Estimates, from a fitted model

Columns: ML-estimated band-gap energy [eV]; ML-estimated bulk modulus [GPa]; ML-estimated thermal conductivity [W/(m K)]
Sn8H3.97Cs0.03MnO4 | 0.94, 40.4, 3.40
KFeV4O12 | 1.55, 54, 2.43
CaMn0.9Co0.1TeO6 (P312) | 2.10, 111, 4.65
TbSn2Bi3Se8 | 0.55, 43.4, 0.59
ZrTe2I2 | 0.96, 21.7, 1.13
Cd0.85Ni0.15BiSe2Br | 1.40, 34.4, 0.53
Zn0.95Hg0.05Te | 1.97, 49.2, 4.47
Se5AgP | 1.96, 19.0, 0.64
Cu1.7Ag0.3ZnGeS4 | 2.14, 81, 1.91
GdLaO4 | 4.73, 142, 2.84
K0.75Cs1.25Hg3Se4 (Ibam, no. 72) | 1.91, 23.7, 0.321
LiSb3O5 (P212121, no. 19) | 3.14, 31.4, 2.11
C4CoIn5N3 | 1.38, 111, 8.2
SnFeN2 | 0.85, 153, 20.3
LuZnPO | 2.01, 116, 3.89
Al0.1In0.9Zn0.006S | 1.95, 37.1, 1.86